Surrogate-model predictions

Crystal; Functional; Ideal work of separation (W_sep) [J m-2]
Fd-3m Bi2Ir2O7(100) on Fm-3m InTe(100); ML-estimated r2SCAN+rVV10; 1.38